Surrogate-model predictions

compound  symmetry  case  method  result
cubic Y2O3  Ia-3  P on Y's site next to Ta on Y's site  ML-estimated HSE06  pair binding energy (energy cost of separating the pair) for (P_Y–Ta_Y)^• from P_Y^× + Ta_Y^• 1.02 eV
4H-SiC  -  carbon-site selenium neighboring carbon-site chlorine  estimated HSE06  pair binding energy (energy cost of separating the pair) for (Cl_C–Se_C)^•••• from Cl_C^•• + Se_C^•• -1.54 eV
baddeleyite-type HfO2  -  hafnium-site yttrium neighboring hafnium-site iron  ML-estimated HSE06  pair binding energy (energy cost of separating the pair) for neutral pair from neutral constituents 0.76 eV
beta-Ga2O3  C2/m  Si on Ga's site next to interstitial Be  ML-HSE06  pair binding energy (energy cost of separating the pair) for (Si_Ga–Be_i)^••• from Si_Ga^• + Be_i^•• -0.59 eV
alpha-GaN  -  beryllium interstitial neighboring gallium-site lanthanum  ML-HSE06  pair binding energy (energy cost of separating the pair) for (La_Ga–Be_i)^• from La_Ga^× + Be_i^•• + e⁻ 0.43 eV
bixbyite In2O3  Ia-3, no. 206  copper interstitial neighboring indium-site beryllium  ML-predicted HSE06  pair binding energy (energy cost of separating the pair) for (Be_In–Cu_i)^× from Be_In′ + Cu_i^• 1.3 eV
monoclinic ZrO2  P21/c  Na on Zr's site next to Si on Zr's site  ML-estimated HSE06  pair binding energy (energy cost of separating the pair) for (Na_Zr–Si_Zr)′ from Na_Zr′ + Si_Zr^× 1.29 eV
hexagonal La2O3  P-3m1  Sr on La's site next to Zn on La's site  ML-predicted HSE06  pair binding energy (energy cost of separating the pair) for (Sr_La–Zn_La)′′ from Sr_La′ + Zn_La′ 0.05 eV